Formula  Space group  Method  K0 [GPa]
YMn10Fe7Ge2  C2/c  ML-r²SCAN  98
Er2Pb3S10  C2/m  ML-r2SCAN+rVV10  44.3
Li16Al7FeH8O16  C2  ML-r²SCAN  71
Na4HfMg2Zr2SiN8  P-1  ML-r²SCAN  126
Ho2Os2Ga  Immm  ML-r²SCAN  136
MgZnF7  C2/m  ML-r²SCAN  38.9
V4SiTe4S4  F-43m  ML-r²SCAN  44.9
Na3As2RhS6  P-6  ML-GGA-PBEsol  34.8
Sc4RuRh3  I4/mmm  ML-r²SCAN  153
Sr3ZnCoO6  C2/c  ML-r2SCAN+rVV10  126
FrNaWOF6  Cmc21  ML-r²SCAN  22.8
Sr2BeO3  C2/c  ML-r2SCAN+rVV10  99
ZrTaSi2AsS  P4/nmm  ML-r²SCAN  147
Zr4NiPd  P4/mcc  ML-r²SCAN  125
BaAuIn5  P4/mmm  ML-r²SCAN  44.0
ZnBe3MoN4  P1  ML-r2SCAN+rVV10  225
Sc2TiSnO6  P-1  ML-r²SCAN  103
CaGa2Si2As2  P-3m1  ML-r2SCAN+rVV10  72
Mg3TiNb8Sn4As16  I-4m2  ML-r2SCAN+rVV10  114
La5AgZn4  P4/mmm  ML-r²SCAN  49.7
Zn9CuAs6RhS20  R3m  ML-r²SCAN  55
Ba3NiTa2O9  P-3m1  ML-r²SCAN  156
Sr6Y3Cu3Se7S5  P21/c  ML-r2SCAN+rVV10  60
Th3Ni3Bi4  I-43d  ML-r²SCAN  99
Ta2FePt  P4/mmm  ML-r²SCAN  233
GdMg2Ir  Cmcm  ML-r2SCAN+rVV10  73
HfTi4FeP2N  I41/amd  ML-GGA-PBEsol  196
Ni3Zn2Sr  Cmmm  ML-r²SCAN  99
TmNi4As2  P42/mnm  ML-r²SCAN  166
Fe2GeC  Cmcm  ML-r²SCAN  163
HoNi4As2  P4mm  ML-r²SCAN  155
Cr5Fe8Ga3  P6122  ML-r²SCAN  127